Estimated by a model fitted to DFT

crystal  theory  remark  work of separation [J/m²]
Pm-3n W(110) on Pnma GdAlO3(100)  ML-predicted r²SCAN+rVV10  this method failed a lab check: work of separation  2.7
I41/amd Sn(110) on P4/mbm Ta3B2(110)  ML-predicted r²SCAN+rVV10  -  3.1